Properties predicted by machine learning for materials that may not exist (not simulated directly)

Calculations on Co2ZnGeSe2O2 (space group Pmn2_1) (T/K = 300) with ML-DFT (r2SCAN) yield a heat capacity weighted anharmonic linewidth percent of frequency of 2.26.
With ML-DFT (r2SCAN), we obtain for CrGaGe3As4 (space group P21/m) an elastic constant (C13) of 32 GPa.
With ML-r2SCAN+rVV10, we obtain for NaCa7Cu6S12Cl4 (space group Amm2) a Young's modulus of 70 GPa.
With ML-DFT (r2SCAN), we obtain for Sr3Pt4Ge4 (space group Immm) a reflectance (650 nm) of 57.5 %.
Calculations on TaMn2Cu7Pt10 (space group Pmma) with ML-DFT (r2SCAN) yield an elastic constant (C66) of 99.2 GPa.
With ML-DD-r2SCANH with spin-orbit coupling, we obtain for YAl2N3 (space group Cmc2_1) an excess of the least direct gap over the band gap by DD-r2SCANH of 0.155 eV.
Calculations on Sc5Si2S3 (space group C2/m) with ML-DFT (r2SCAN) yield a longitudinal sound speed of 7.30 km/s.
With ML-DFT (r2SCAN), we obtain for SrY4Te3CN2 (space group C2/m) (T/K = 300) a tunnelling percent of conductivity of 6.6.
With ML-DFT (r2SCAN), we obtain for Mg3Zn8Ta (space group R3m) a longitudinal sound speed of 4.86 km/s.
Calculations on Cs2LiGaN2 (space group Ibam) with ML-r2SCAN + spin-orbit coupling yield a conduction spin splitting coefficient α of 0.0000 eV Å.
Calculations on La8CoIr2Ru (space group Cm) with ML-DFT (r2SCAN) yield a reflectance (650 nm) of 52.5 %.
With ML-r2SCAN+rVV10 shifted to the HSE06 gap, we obtain for CsNaAsH (space group P-1) an onset of direct absorption at 10 per μm of 2.73 eV.
With ML-DFT (r2SCAN), we obtain for NbSn (space group P213) an interband ε2 (1.5 eV) of 22.7.
Calculations on Y2PdZn4Al3 (space group P-62m) with ML-DFT (r2SCAN) yield a rms Fermi velocity of 5.91 ×10⁵ m/s.
With ML-r2SCAN+U, we obtain for ScTl4CrAs2O12 (space group R-3) a predicted least direct gap slope with log volume of -0.26 eV.
With ML-r2SCAN+rVV10 shifted to the HSE06 gap, we obtain for AgInOF2 (space group Pnma) a refractive index at 589 nm of 1.87.
Calculations on KCaLaBiO6 (space group P4_2/nnm) with ML-DFT (r2SCAN) yield a cohesive energy with spin-orbit coupling of 4.66 eV/atom.
Calculations on Sc3In3HfSe8 (space group R-3m) (T/K = 300) with ML-r2SCAN+rVV10 yield a lattice thermal diffusivity of 0.55 mm²/s.
Calculations on TiPdSi (space group F-43m) with ML-DFT (r2SCAN) yield an ionic permittivity of 5.1.
With ML-r2SCAN+U, we obtain for Ti4O7 (space group P1) an elastic constant (C11) of 305 GPa.
Calculations on a (110) slab of Mg2HfO4 (space group Fd-3m) with ML-DFT (r2SCAN) yield a filled surface states above valence top of 0.89 eV.
Calculations on a (101) slab of Hf2FeNiBi2 (space group I-42d) (from the bulk band edges) with ML-hybrid DFT (HSE06) yield an electron affinity of 3.32 eV.
Calculations on La6AgSn (space group I4/mmm) with ML-DFT (r2SCAN) yield a hydrostatic bulk modulus of 35 GPa.
With ML-DFT (r2SCAN), we obtain for TiCu4Zn3 (space group P4/mmm) an elastic constant (C13) of 127 GPa.
With ML-DFT (r2SCAN), we obtain for LiLa2Sn6 (space group Cmmm) a sunlight absorbed by an opaque piece of 36.0 %.
With ML-DFT (r2SCAN), we obtain for Ir2GeSb (space group I4/mmm) a largest atomic moment of 0.229 μB.
Calculations on MgCo4AgPd4 (space group I4/m) with ML-DFT (r2SCAN) yield a lead of parallel spins over the best other order of 23 meV per magnetic atom.
With ML-DFT (r2SCAN), we obtain for CaFe2GeSe6 (space group C2/c) a predicted least direct gap of 0.90 eV.
With ML-DFT (r2SCAN), we obtain for Ba2Mg2Zn3Cd2Ga (space group P3m1) a width of hyperbolic range of 0.000 eV.
Calculations on PaMn2In2O8 (space group Pmc2_1) with ML-r2SCAN+U yield a hole density of states mass of 5.1 m_e.
With ML-DFT (r2SCAN), we obtain for In4Fe3Pt (space group C2/m) a states at Fermi level with spin-orbit coupling of 0.465 per eV per atom.
Calculations on SrRh(AsO4)2 (space group C2/m) with ML-DFT (r2SCAN) yield a longitudinal sound speed of 4.99 km/s.